To the reader: each result here is what a machine-learned model estimates the named functional would give, not a calculation or measurement. Some random noise has been added.

The ML-HSE06 number for the pair binding energy (energy of the isolated neutral defects minus that of the neutral pair) of SiGe, ordered as zinc blende (the real alloy is random) containing the Hf_Si substitutional defect and Cu at an interstitial site as nearest neighbours is about 1.9 eV.
Our ML-HSE06 estimate of the pairing energy (isolated neutral defects minus neutral pair, positive if bound) for the 1NN complex of the Zr interstitial with a vacancy left by a missing Zn atom in zinc-blende ZnS is about 6.6 eV.
Using ML-r2SCAN, we find that the interfacial work of separation for Cr(110) bonded to orthorhombic perovskite-type LaScO3(100) with 4.4 atoms/nm² of S in between (remark: not checked against measurements) is 0.8 J/m2.
Density functional theory with ML-HSE06 puts the pair dissociation energy (energy needed to split the neutral pair into isolated neutral defects) for one Bi atom in place of a host B atom and the S-on-N substitution on neighbouring sites in bulk hexagonal BN at 2.9 eV.
The entry for the Sn-on-Si substitution directly beside interstitial Li in SiGe records the ML-HSE06 neutral-state binding energy as 0.44 eV.
Here the binding energy (energy released when two neutral defects form a neutral pair) for the Ni-on-In substitution with the Cl_P substitutional defect as its nearest neighbour in zinc-blende InP is given by ML-HSE06 as 1.02 eV.
Our ML-HSE06 estimate of the pairwise binding energy for vanadium at a site normally held by Ca adjacent to H substituting for F in CaF2 (remark: all defects neutral) is 3.9 eV.
In the case of the Pb/Ge(001) interface with Cl at an interstitial site (remark: an idealized interface), the interfacial segregation energy (energy at the preferred interface site, taking the semiconductor interior as zero) from ML-r2SCAN is -4.6 eV.
Note on ScPO4(100) (zircon structure) coated with In(101), with 1.3e15 atoms/cm² of S at the boundary (remark: this method failed a lab check: a work of adhesion's change between two substrates): relaxed separation work (lower of the values for leaving the impurity on the film or on the substrate) with ML-r2SCAN+rVV10 is 0.3 J/m2.
The table lists the ML-HSE06 complex binding energy (sum of the two neutral formation energies minus that of the neutral pair) for a vacancy left by a missing Hf atom next to a single Ag atom replacing Hf in polar orthorhombic HfO2 as 0.86 eV.
Within ML-HSE06, the pair binding strength (energy by which the neutral pair lies below its separate neutral constituents) for a substitutional Hf atom in the first coordination shell of Pt on a host lattice site in Si (Fd-3m) comes to 1.3 eV.
As for substitutional Ca on the Si site directly beside the Co interstitial in Si (Fd-3m), the defect-pair binding energy (all species neutral, positive for attraction) with ML-HSE06 comes out at 2.4 eV.
Result for the nearest-neighbour pair of an extra Fe atom between lattice sites and the Au_i defect in β-Ga2O3, ML-HSE06 level, defect-pair binding energy (all species neutral, positive for attraction): about 1.4 eV.
The ML-r2SCAN data give the bulk-to-interface segregation energy for one vanadium atom in an interstitial position located at the Si(001)/LaGa2 boundary (remark: an idealized interface) as about -1.4 eV.
